Estimates, from a fitted model

The ML-estimated band gap characteristic of LiMg0.2Zn0.8P is 2.33 eV.

The ML-estimated band gap characteristic of ScClO (No. 59) is 4.99 eV.

The ML-estimated band gap characteristic of TaPO is 0.39 eV.

The ML-estimated band gap characteristic of Zn2In2O5 is 2.87 eV.

The ML-estimated band gap characteristic of Rh2O2.85S0.15 is 1.31 eV.

The ML-estimated band gap characteristic of In3AgSe5 is 1.01 eV.

The ML-estimated band gap characteristic of Sb2S2.9Se0.1 (No. 14) is 2.39 eV.

The ML-estimated band gap characteristic of Cs2SnI5.6Br0.4 is 1.87 eV.